These calculated values have been blurred a little, so none is exact

Ga on Zn's site next to Ga on Zn's site in InGaZnO4 in P2/m (an ordered alloy) was studied in approximate HSE06, where its pair binding energy (neutral pair from neutral constituents, isolated defects minus complex) equals -0.16 eV.
Within approximate HSE06, F on O's site next to interstitial H in monoclinic ZrO2 in P21/c is found to have a pair binding energy (F_O• + H_i• ⇌ (F_O-H_i)••, isolated defects minus complex) of -0.54 eV.
Within approximate HSE06, a carbon–hydrogen defect pair (C_O–H_i) in ferroelectric orthorhombic HfO2 (remark: the host may rearrange around C_O–H_i(+7); C_O–H_i(+7) may not be converged; the host may rearrange around C_O(+6); C_O(+6) may not be converged) is found to have a pair binding energy (C_O•••••• + H_i• ⇌ (C_O-H_i)•••••••, isolated defects minus complex) of -1.28 eV.
Within approximate HSE06, Li on Ga's site next to interstitial H in beta-Ga2O3 in C2/m (remark: the host may rearrange around Li_Ga–H_i(+2)) is found to have a pair binding energy (Fermi level at the host's own trapped hole's level, isolated defects minus complex) of 0.23 eV.
Within approximate HSE06, a vacancy of C next to a vacancy of C in 4H-SiC in P63mc is found to have a pair binding energy (V_C• + V_C• ⇌ (V_C-V_C)••, isolated defects minus complex) of 1.02 eV.
Within approximate HSE06, a carbon–fluorine defect pair (C_Al–F_O) in alpha-Al2O3 in R-3c (remark: C_Al–F_O can rearrange into a lower defect) is found to have a pair binding energy (C_Al× + F_O• ⇌ (C_Al-F_O)•, isolated defects minus complex) of 0.88 eV.
Ta on Hf's site next to a vacancy of O in HfZrO4 in Pc (an ordered alloy) was studied in approximate HSE06 (remark: some electrons of Ta_Hf–v_O(-5) may be the host's own; Ta_Hf–v_O(-5) may not be converged; some electrons of Ta_Hf(-3) may be the host's own), where its pair binding energy (Ta_Hf′′′ + V_O′′ ⇌ (Ta_Hf-V_O)′′′′′, isolated defects minus complex) equals 0.78 eV.
An aluminum–magnesium defect pair (Al_Si–Mg_Si) in α-quartz O2Si in P3_221 was studied in approximate HSE06 (remark: the host may rearrange around Al_Si–Mg_Si(+1); the host may rearrange around Mg_Si(+1); a lower state of Mg_Si(+1) may be missing), where its pair binding energy (Al_Si× + Mg_Si• ⇌ (Al_Si-Mg_Si)•, isolated defects minus complex) equals 2.12 eV.
An oxygen–vacancy defect pair (O_N–V_Ga) in wurtzite GaN in P6_3mc was studied in approximate HSE06, where its pair binding energy (O_N• + V_Ga′′′ ⇌ (O_N-V_Ga)′′, isolated defects minus complex) equals 2.59 eV.